Calculated results with some random noise added

approximate r2SCAN run on GaSb (F-43m), Ge(Ga) diffusing via V(Ga) with charge -2, zinc-blende finished: rate-limiting migration barrier (in all three dimensions) = 1.76 eV
approximate HSE06 run on bixbyite Y2O3, Zr on Y's site next to a vacancy of Y (remark: at or just beyond a band edge in HSE06) finished: transition level above valence band (-2/-3) = 5.95 eV
approximate HSE06 run on wurtzite GaN, iron replacing a gallium atom paired with the gallium vacancy finished: binding energy (positive if they attract) (Fe_Ga(0) + v_Ga(-3) → Fe_Ga–v_Ga(-3)) = 0.35 eV
approximate HSE06 run on monoclinic HfO2, Y on the Hf sublattice in the first coordination shell of the N_O substitutional defect (remark: the host may rearrange around N_O–Y_Hf(+5); N_O–Y_Hf(+5) may not be converged) finished: ε(+5/+4) − E_V = 0.43 eV
approximate HSE06 run on YF3 (Pnma), Be migration by the interstitial mechanism, orthorhombic, charge +2 finished: migration barrier (along [0 1 0]) = 0.28 eV
approximate HSE06 run on rutile TiO2, Al on Ti's site next to a vacancy of O (remark: sensitive to the host's soft mode) finished: binding energy for all-neutral constituents = 3.35 eV
approximate HSE06 run on α-Ge, B_Ge substitutional defect immediately neighbouring the N_Ge substitutional defect finished: binding energy in the neutral charge state = 0.38 eV
approximate HSE06 run on β-Ga2O3, one O atom in an interstitial position paired with Sn occupying one Ga site at nearest-neighbour distance (remark: Sn_Ga–O_i(+1) is lower with its parts further apart) finished: +2/+1 charge-state transition energy above the VBM = 1.42 eV
approximate HSE06 run on orthorhombic Si2N2O, F_O-V_N pair (remark: F_O–v_N can rearrange into a lower defect; v_N can rearrange into a lower defect) finished: binding energy (positive if they attract) (Fermi level at the conduction band's bottom) = -0.5 eV
approximate HSE06 run on bulk 2H-WSe2, Cl at a Se site paired with a H interstitial finished: charge-conserving binding energy for Cl_Se(0) + H_i(0) → Cl_Se–H_i(0) = 0.84 eV
approximate r2SCAN run on Nb, Cr_Nb-V_Nb pair, bcc finished: kinetic barrier to long-range diffusion (in all three dimensions) = 0.81 eV
approximate HSE06 run on monoclinic ZrO2, nearest-neighbour pair of one N atom in place of a host O atom and Ti substituting for Zr finished: charge-conserving binding energy for N_O(-1) + Ti_Zr(-1) → N_O–Ti_Zr(-2) = -0.32 eV
approximate HSE06 run on zinc-blende CdTe, P_Te-V_Te complex finished: binding energy evaluated at mid-gap = 0.75 eV
approximate HSE06 run on wurtzite AlN (P63mc), Be_Al-H_i complex finished: binding energy (positive if they attract) (Be_Al(-1) + H_i(-1) → Be_Al–H_i(-2)) = -0.2 eV
approximate r2SCAN run on CaF2 (Fm-3m), chlorine migration by the interstitial mechanism, fluorite-type, charge +1 finished: kinetic barrier to long-range diffusion (in all three dimensions) = 1.17 eV
approximate HSE06 run on wurtzite BeO, Li_Be-V_O pair finished: binding energy of the +1 complex = 1.85 eV
approximate HSE06 run on HfZrO4 (Pc), tungsten substituting for hafnium next to yttrium substituting for zirconium, an ordered alloy finished: stabilization energy of the pair in W_Hf(+2) + Y_Zr(-1) → W_Hf–Y_Zr(+1) = 0.34 eV
approximate HSE06 run on β-Si3N4 (P63/m), H_i defect next to one H atom in an interstitial position finished: thermodynamic +2/0 level above the valence band = 1.47 eV
approximate HSE06 run on silicon, Ge_Si-F_i pair finished: neutral complex dissociation energy = 0.17 eV
approximate r2SCAN run on ZrN (Fm-3m), He migration by the interstitial mechanism, rock-salt finished: migration barrier (in all three dimensions) = 1.12 eV
approximate r2SCAN run on BN (F-43m), diffusing Hf interstitials with charge +2, zinc-blende finished: rate-limiting migration barrier (in all three dimensions) = 3.7 eV
approximate r2SCAN run on InP (F-43m), interstitial Ar diffusion, zinc-blende, charge 0 finished: migration barrier (in all three dimensions) = 1.11 eV
approximate HSE06 run on α-Al2O3, complex of C on the Al site and N at an O site (remark: C_Al–N_O(-4) has rearranged away from the named sites; C_Al–N_O(-4) may not be converged; the host may rearrange around C_Al–N_O(-4); the host may rearrange around C_Al(-3)) finished: stabilization energy of the pair in C_Al(-3) + N_O(-1) → C_Al–N_O(-4) = -1.06 eV
approximate HSE06 run on rhombohedral LaAlO3, fluorine in place of one oxygen atom next to a vacancy on the oxygen site finished: ε(+2/+1) − E_V = 3.75 eV
approximate HSE06 run on 4H-SiC, Cl on C's site next to interstitial H finished: position of the +1/0 level above the VBM = 2.53 eV
approximate r2SCAN run on fluorite-type NiSi2, substitutional Au on the Ni sublattice diffusing with a Ni vacancy (remark: In r2SCAN the search met a form with two or more host atoms on other elements' sites, 3.1 eV under the path's top) finished: long-range migration barrier (in all three dimensions) = 4.3 eV
approximate HSE06 run on rutile SnO2, In_Sn-In_Sn pair finished: 0/-1 transition level relative to the CBM (downward) = 2.14 eV
approximate HSE06 run on wurtzite ZnO, complex of Ag at a site normally held by Zn and substitutional S on the O site at nearest-neighbour separation (remark: Ag_Zn–S_O(+5) can rearrange into a lower defect; Ag_Zn–S_O(+5) has rearranged away from the named sites; the host may rearrange around Ag_Zn–S_O(+5); Ag_Zn–S_O(+5) may not be converged; the host may rearrange around S_O(+2)) finished: binding energy (positive if they attract) (Ag_Zn(+1) + S_O(+2) + 2 h⁺ → Ag_Zn–S_O(+5)) = 3.71 eV
approximate HSE06 run on rock-salt MgO, B_Mg substitution next to gallium on the magnesium site finished: binding energy (positive if they attract) (between neutral defects) = 1.59 eV
approximate HSE06 run on α-quartz SiO2, C on O's site next to Ge on Si's site (remark: C_O–Ge_Si can rearrange into a lower defect) finished: binding energy associated with C_O(-2) + Ge_Si(0) → C_O–Ge_Si(-2) = 1.13 eV
approximate HSE06 run on In0.5Ga0.5As, with In and Ga in alternate (001) planes (the real alloy is mostly random), Be on Ga's site next to a vacancy of As finished: complex binding energy for total charge +2 = 0.61 eV
approximate HSE06 run on WS2 (P63/mmc), Al on interstitial sites in the +1 charge state, bulk 2H (remark: r2SCAN's barrier changed by -0.12 eV from the smaller supercell to the larger, so it may not be converged in the cell's size) finished: migration barrier (within the (0 0 1) plane) = 1.71 eV